Wherever a method is named below, the value is a machine-learned estimate of what it would give, not a calculation or measurement. Some random noise has been added.

In the ML-predicted r²SCAN description of one Se atom in place of a host Si atom at the plane of contact between Ba and SiGe(110) (remark: an idealized interface), the dopant segregation energy (best interface site relative to the semiconductor interior, negative if the interface is preferred) is -2.91 eV.
In the ML-predicted r²SCAN description of a single Si atom replacing Ge at the Ge(100) face beneath a layer of LaGe (remark: an idealized interface), the segregation energy (dopant energy at the best interface site minus that inside the semiconductor) is about 0.0 eV.
Checked the ML-predicted r²SCAN work of adhesion (energy per area to part the interface into relaxed surfaces, leaving the impurity where the energy is lower) for Na(110) on TaN(001) (rock salt structure) with H at an areal density of 1.7 nm^-2 trapped beneath the film (remark: not checked against measurements) and got 0.5 J m-2.
Note on a vacancy of La next to interstitial Ru in hexagonal La2O3 (P-3m1): association energy for neutral defects (> 0 is attractive) with ML-predicted HSE is 5.6 eV.
System: the Ni(111)/ZnAl2O4(001) (spinel type) interface with 3.1e14 atoms/cm² of C (remark: not checked against measurements); functional: ML-predicted r²SCAN; relaxed work of separation: 1.1 J m-2.
The interface segregation energy that ML-predicted r²SCAN assigns to the PdSi/Ge(111) heterointerface hosting Mg on the Ge sublattice (remark: an idealized interface) is -2.06 eV.
Method: ML-predicted r²SCAN; property: segregation energy (dopant energy at the best interface site minus that inside the semiconductor); structure: a single Ga atom replacing Si at the boundary between Si(111) and a film of V3Ge (remark: an idealized interface); value: about -1.1 eV.
The short answer is that the ML-predicted HSE binding energy of the complex (neutral pair from neutral constituents, positive = bound) for Sb on As's site next to Zr on In's site in CuAu-I ordered InGaAs2 (P-4m2, an ordered alloy) is about 0.2 eV.
If you need the impurity-modified work of separation for PtCoO2(11-20) (delafossite type) covered first with Si at 11.6 atoms per nm² and then with Pt(001) (remark: not checked against measurements), ML-predicted r²SCAN gives 2.4 J m-2.
The table lists the ML-predicted r²SCAN segregation energy (dopant energy at the best interface site minus that inside the semiconductor) for a single Mo interstitial at the buried interface of Ca5Ge3-covered Si(110) (remark: an idealized interface) as about -1.78 eV.
System: Ga on Ge's site next to Pd on Ge's site in diamond-cubic Ge (Fd-3m); functional: ML-predicted HSE; binding energy of the complex for neutral pair from neutral constituents (energy released on pairing): 0.1 eV.
Our ML-predicted r2SCAN+rVV10 estimate of the relaxed work of separation for K(110) in contact with LaB6(111) (calcium hexaboride type) across an interface containing H at a dose of 9.4e14 cm^-2 (remark: this method has passed no lab check, and failed one on pairs that react) is 0.94 J m-2.
Method: ML-predicted HSE; property: Eb for neutral defects (energy released on pairing); structure: a bromine–chromium defect pair (Br(Si)–Cr(i)) in zincblende SiGe (F-43m, cubic, an ordered alloy); value: 1.5 eV.
If ML-predicted r²SCAN is used for the Ag_i defect at an interface site in the CuAl2/Si(100) stack (remark: an idealized interface), the resulting interface segregation energy (lowest-energy interface site minus semiconductor bulk site) is about -1.98 eV.
The ML-predicted HSE prediction for the binding energy (positive if they attract) (between neutral defects) of substitutional Au neighboring W in an interstitial position in Si is 1.5 eV.
